CuMnP$_2$Se$_6$ (P1, triclinic) by ML-r²SCAN+rVV10 -> bulk modulus 30.9 GPa